ML estimates (not simulated directly)

When In0.625Ga0.375As/Al0.5625Ga0.4375As0.5Sb0.5 on InAs(001) is calculated with ML-HSE06 + spin-orbit coupling (remark: this method failed a lab check), the CBO (Al0.5625Ga0.4375As0.5Sb0.5 − In0.625Ga0.375As) is 1.01 eV.
We ran ML-r2SCAN+rVV10 on a Ta3S2 (010)/rhombohedral Al2O3 (01-12) stack (remark: this method failed a lab check) and found that its work of separation per unit area is 0.41 J/m2.
We ran ML-r2SCAN+rVV10 and HSE06 on monoclinic Si5Ag6GeO15 (#11) and found that its electronic part of the relative permittivity (εel) is 3.21.
When trigonal InAu3Cu3 (#164) is calculated with ML-r²SCAN, the ρ(300 K) is 7.4 micro-ohm cm.